A (010) slab of YBeFe₂SnN₅ in No. 30 was studied in ML-DFT-r2SCAN, where its ionization energy equals 4.39 eV. A (001) slab of SnIBr in No. 62 was studied in ML-r²SCAN+rVV10, where its ionization energy equals 6.24 eV. A (100) slab of LiTlCd₂Se₄ in No. 121 was studied in ML-r²SCAN+rVV10, where its ionization energy equals 6.00 eV. A (111) slab of SrGa₂O₄ in No. 62 was studied in ML-DFT-r2SCAN, where its ionization energy equals 5.38 eV.